Properties predicted by machine learning for materials that may not exist (not first-principles results).

When V3InO9 (Cc) is calculated with ML-r2SCAN meta-GGA (remark: without LO-TO splitting), the maximum zone-center phonon frequency (no LO-TO splitting) is 1037 cm⁻¹. We ran ML-PBE0 on NbSr2Rb3O6 (P-1) (remark: without LO-TO splitting) and found that its maximum zone-center phonon frequency (no LO-TO splitting) is 666 cm⁻¹. We ran ML-r2SCAN0 on Ge2PtO6 (P21/c) (remark: without LO-TO splitting) and found that its maximum zone-center phonon frequency (no LO-TO splitting) is 836 cm⁻¹. We ran ML-r2SCAN+U on Fe9Cd4Cr3Ca2O24 (P-1) (remark: without LO-TO splitting) and found that its maximum zone-center phonon frequency (no LO-TO splitting) is 695 cm⁻¹. We ran ML-r2SCAN meta-GGA on GaSiHS (Pnma) (remark: without LO-TO splitting) and found that its maximum zone-center phonon frequency (no LO-TO splitting) is 1735 cm⁻¹. When SrLiAsO4 (P61) is calculated with ML-r2SCAN meta-GGA (remark: without LO-TO splitting), the maximum zone-center phonon frequency (no LO-TO splitting) is 894 cm⁻¹. When CuSeO4 (P21/m) is calculated with ML-r2SCAN+rVV10 (remark: without LO-TO splitting), the maximum zone-center phonon frequency (no LO-TO splitting) is 902 cm⁻¹. We ran ML-r2SCAN meta-GGA on SnDy2S5 (C2) (remark: without LO-TO splitting) and found that its maximum zone-center phonon frequency (no LO-TO splitting) is 348 cm⁻¹.